Properties predicted by machine learning for known or invented materials (not calculations)

Zr6Nb6Co19W16 [R3m, no. 160] by ML-r²SCAN => bulk elastic modulus 233 GPa
La2Pd2SbP [P-6m2] by ML-r²SCAN => plasma frequency 1.53 eV
Sr4SiBi6S7 [Pm, no. 6] by ML-r²SCAN => E_f -1.18 eV atom⁻¹
Ba16Y8Al8S5O35 [P-1, no. 2] by ML-HSE => optical dielectric constant 3.70
melt-quenched amorphous Si0.97Al0.03O1.99 by ML-HSE (remark: a learned potential made the glass) => estimated Eg including tail states 6.26 eV
YSbO4 [P-31m, no. 162], antimony-on-yttrium antisite defect by ML-r2SCAN with HSE06 band edges (remark: further charges may be stable) => (+/0) CTL above the VBM 2.02 eV
amorphous Sb13Si87 by ML-r2SCAN+D3 (remark: a learned potential made the glass) => energy of formation per atom -0.33 eV atom⁻¹
PbV(AsO4)2 [C2/m, no. 12] by ML-r2SCAN+U => average electron effective mass 8.3 mₑ
In0.1875Ga0.8125Sb/InP0.625Sb0.375 on GaSb(001) by ML-HSE06 + SOC (remark: this method failed a lab check) => conduction-band edge of InP0.625Sb0.375 above that of In0.1875Ga0.8125Sb -0.37 eV
KNbO3/PbHf0.75Ti0.25O3 heterojunction on KTaO3(001) by an ML model of a dielectric-dependent hybrid + SOC (remark: this method failed a lab check) => conduction-band edge of PbHf0.75Ti0.25O3 above that of KNbO3 0.99 eV
melt-quenched amorphous Si0.94Sr0.06O1.94 by ML-r²SCAN (remark: a learned potential made the glass) => energy of formation per atom -2.94 eV atom⁻¹
a-Ti0.7Hf0.3O2 deposited on Ga2AsP by ML-r2SCAN with hybrid band edges (remark: a learned potential made the glass; this method failed a lab check) => electron barrier height 0.42 eV